# A fitted model's guesses for possibly hypothetical materials (not simulated directly)

We ran ML-DFT-r2SCAN on Ti3In3Cu10AuSe2S14 (space group P21/m) and found that its estimated band gap is 0.73 eV.